Machine-learning estimates for real and hypothetical materials (not first-principles results)

Q: What does ML-r2SCAN+rVV10 give for AgZnHg (Ama2)?
A: The shear modulus is 20 GPa.